These calculated values have been blurred a little, so none is exact.

Density functional theory with approximate r2SCAN puts the migration energy in the (0 0 1) plane for F migration by the vacancy mechanism in La2O3 (P-3m1, hexagonal, on O's site, paired with a vacancy of O, charge +3) (remark: The guest and the vacancy have formal charges of one sign, so they may repel, and be kept together only by the definition) at about 0.21 eV.
With approximate HSE06, the [0 1 0] migration barrier for vacancy-mediated Zr diffusion on the Al sublattice in Al2O3 (C2/m, θ-phase, doubly negative) is 2.7 eV.
The value we adopt for the approximate r2SCAN migration energy in the (0 0 1) plane of vacancy-mediated Si diffusion on the Al sublattice in Al2O3 (R-3c, corundum, doubly negative) is about 2.54 eV.
The approximate r2SCAN data give the three-dimensional migration energy for Si(i) migration in GaSb (F-43m, zinc-blende, net charge 0) as about 0.7 eV.
In the case of Pt(i) migration in HfSiO4 (I41/amd, zircon-type, net charge 0), the [0 0 1] migration barrier from approximate r2SCAN is about 0.53 eV.
The approximate HSE06 data give the [1 0 0] migration barrier for Na(i) migration in ordered Hf0.5Zr0.5O2 (Pc, ordered ferroelectric, singly positive) as 2.42 eV.
For Cr(i) migration in GaP (F-43m, zinc-blende, singly positive, unpaired electrons: 5), we find the approximate r2SCAN three-dimensional migration energy to be 0.48 eV.
Estimated migration energy in the (0 0 1) plane for As migration by the interstitial mechanism in WSe2 (P63/mmc, bulk 2H, charge +1, unpaired electrons: 2) (remark: r2SCAN's barrier changed by -0.17 eV from the smaller supercell to the larger, so it may not be converged in the cell's size) (approximate HSE06): 0.36 eV.
For reference, the approximate r2SCAN three-dimensional migration energy for Ta(i) migration in Y2O3 (Ia-3, bixbyite, net charge +5) (remark: r2SCAN's barrier changed by -0.42 eV from the smaller supercell to the larger, so it may not be converged in the cell's size; In r2SCAN a form with the displaced host atom further from the guest, or the host further rearranged, lies up to 0.8 eV below the lowest compact form) is 1.96 eV.
